Estimates, from a fitted model

# ML-estimated thermal conductivity [W/(cm K)]; ML-estimated Debye characteristic temperature [K]
AgBiTeO 0.0061, 176
Ca2.8Fe0.2Al2Si3O12H0.28 0.053, 780
Ba2Ga4CuGe2Se13 0.0058, 213
NaSrP 0.0247, 332
Na3Bi2I6Cl3 0.00321, 133
MgSnAs2 0.056, 265
Sr5Ga2Sb6 0.0109, 217
Na2TlF3 0.0137, 266
Er2Yb2Lu2Ge6O21 0.0358, 422
BaNb4S8 0.0187, 314
BaGeIn2O6 0.0291, 368
Tl2Zn0.02Cd0.98SiTe4 [I-42m] 0.00424, 129
CoSnS 0.0422, 399
RbGdTe2 0.0138, 170
Au0.9Ge0.1 0.388, 138
K3SmSe3 0.0127, 182